ML estimates for possibly hypothetical materials.

A dilute P solute in Zn [P63/mmc] was studied in ML-DFT (r2SCAN), where its E_sol relative to the pure solute element equals 0.72 eV.

Within ML-r2SCAN+rVV10, 74.3Ga2O3-9.2In2O3-16.5HfO2 glass (mol%) (remark: a learned potential made the glass) is found to have a mass density (ρ) of 5.90 g/cm3.